Within ML-r²SCAN+U, monoclinic MnRh$_2$TeS$_8$ (P2/m) is found to have an estimated band-gap energy (incl. SOC) of 0.00 eV.